# ML estimates for known or invented materials

According to ML-r²SCAN, AuTcSrFr4O7 (P6422) has a predicted band gap Eg of 1.59 eV.

According to ML-HSE, the (101) ZnCd2MgTe4 surface (I-42m) (from the bulk band edges) has an ionisation energy of 5.97 eV.

According to ML-r²SCAN, the (110) ZnNi2Ge3 surface (Pn-3m) has an E_surf of 1.02 J/m^2.

According to ML-r²SCAN and r²SCAN+rVV10, H26C22N4O9 (I4cm) has a clamped-ion dielectric permittivity ε(∞) of 2.69.

According to an ML model of the bands' velocities (r²SCAN, with PBEsol's spin-orbit correction), HfZrC2 (R-3m) has an intraband plasma energy at the r2SCAN level of 3.38 eV.

According to ML-r²SCAN+rVV10, P42/mnm MoO2(100) on Fm-3m K2S(111) (remark: this method failed a lab check) has an ideal work of separation of 0.43 J/m^2.

According to ML-r²SCAN, the (11-22) BaIn2 surface (P63/mmc) has an E_surf of 0.61 J/m^2.

At the ML-r²SCAN+rVV10 level, ScPt(110) on a rock-salt NbN(100) substrate (remark: this method failed a lab check) shows an ideal work of separation of 2.21 J/m^2.